# Learned estimates of DFT results for real and hypothetical materials (not calculations)

AlO4V (#2), substitutional Cl on the O site (Cl_O) by ML-r2SCAN with HSE06 band edges (remark: further charges may be stable) → transition level above valence band (+1/0) 2.89 eV
Cu2GeHgS4 (#121), substitutional La on the Hg site (LaHg) by ML-r2SCAN with HSE06 band edges (remark: further charges may be stable) → transition level above valence band (+1/0) 1.08 eV
Cd5SSe4 (#160), Se on the Cd site (SeCd) by ML-HSE06 hybrid DFT (remark: further charges may be stable) → transition level above valence band (+1/0) 0.41 eV
GeOZn3 (#62), O vacancy (VO) by ML-r2SCAN+rVV10 with HSE06 band edges (remark: further charges may be stable) → transition level above valence band (+1/0) 0.21 eV
As2MgSr2 (#36), substitutional La on the Sr site (LaSr) by ML-HSE06 hybrid DFT (remark: further charges may be stable) → transition level above valence band (+1/0) 1.82 eV
SrMg2N2 (P-3m1), O on N's site by ML-r2SCAN with HSE06 band edges (remark: further charges may be stable) → transition level above valence band (+1/0) 2.95 eV
chalcopyrite-type CuN2P, substitutional Mg on the Cu site (MgCu) by ML-HSE06 hybrid DFT (remark: further charges may be stable) → transition level above valence band (+1/0) 3.32 eV
CaMg3O4 (#8), Ca vacancy (VCa) by ML-r2SCAN with HSE06 band edges (remark: further charges may be stable) → transition level above valence band (+1/0) 1.23 eV
AsAuO4 (#15), substitutional Se on the As site (SeAs) by ML-HSE06 hybrid DFT (remark: further charges may be stable) → transition level above valence band (+1/0) 2.14 eV
HgMg2S3 (#43), substitutional Al on the Mg site (AlMg) by ML-HSE06 hybrid DFT (remark: further charges may be stable) → transition level above valence band (+1/0) 2.74 eV
NbS3 (P21/c), Sb on S's site by ML-r2SCAN+rVV10 with HSE06 band edges (remark: further charges may be stable) → transition level above valence band (+1/0) 0.49 eV
Hf7TiO16 (P-1), Cr on Ti's site by ML-DD-RSH-CAM (remark: further charges may be stable) → transition level above valence band (+1/0) 1.06 eV
Al2Ba3N4 (#15), Al on the N site (AlN) by ML-r2SCAN with HSE06 band edges (remark: further charges may be stable) → transition level above valence band (+1/0) 1.47 eV
cubic OSZr, substitutional F on the S site (FS) by ML-r2SCAN with HSE06 band edges (remark: further charges may be stable) → transition level above valence band (+1/0) 3.52 eV
ZnSnO3 (R-3), Cl on O's site by ML-r2SCAN with HSE06 band edges (remark: further charges may be stable) → transition level above valence band (+1/0) 3.34 eV
InNi2SbZr2 (#122), Sb interstitial (Sb_i) by ML-r2SCAN+rVV10 with HSE06 band edges (remark: further charges may be stable) → transition level above valence band (+1/0) 0.47 eV
LiTa3O8 (C2/c), Ni on Li's site by ML-r2SCAN with HSE06 band edges (remark: further charges may be stable) → transition level above valence band (+1/0) 4.06 eV
ZnGeAs2 (I-42d), Fe on Zn's site by ML-r2SCAN with HSE06 band edges (remark: further charges may be stable) → transition level above valence band (+1/0) 0.13 eV
AgS8Y5 (#82), S interstitial (S_i) by ML-HSE06 hybrid DFT (remark: further charges may be stable) → transition level above valence band (+1/0) 0.43 eV
AlCuSeTe (#9), substitutional Cr on the Cu site (CrCu) by ML-HSE06 hybrid DFT (remark: further charges may be stable) → transition level above valence band (+1/0) 0.53 eV
CuO4S (#15), O vacancy (VO) by ML-HSE06 hybrid DFT (remark: further charges may be stable) → transition level above valence band (+1/0) 0.47 eV
GaN (#186), substitutional S on the N site (SN) by ML-r2SCAN with HSE06 band edges (remark: further charges may be stable) → transition level above valence band (+1/0) 3.20 eV
CsInSb4 (#15), Sb vacancy (VSb) by ML-HSE06 hybrid DFT (remark: further charges may be stable) → transition level above valence band (+1/0) 0.32 eV
RaS5Si2 (#122), S interstitial (S_i) by ML-r2SCAN+rVV10 with HSE06 band edges (remark: further charges may be stable) → transition level above valence band (+1/0) 0.75 eV